Machine-learning estimates for real and hypothetical materials (not calculations).

At the ML-r2SCAN+rVV10 shifted to the HSE06 gap level, As2 O1 S2 (space group P1) shows an energy at which direct absorption first reaches 10 per micrometre of 2.7 eV.

At the ML-r2SCAN shifted to the HSE06 gap level, F6 Rb1 Sr1 Y1 (space group Imma) shows a limiting efficiency of a 0.5-micrometre-thick solar cell based on the direct absorption spectrum of 0 %.